Estimates for ideal, clean interfaces

Task: estimate the ML-r²SCAN+rVV10 result for a film of cubic TiRu(100) on tetragonal Ta<sub>2</sub>Ni(211).
Answer: interface separation energy 5.1 J m-2

Q: What does ML-r²SCAN+rVV10 give for a film of hexagonal AlB<sub>2</sub>(10-11) on orthorhombic CaB<sub>2</sub>O<sub>4</sub>(001) (remark: this method failed a lab check: work of separation)?
A: The interface separation energy is 0.8 J m-2.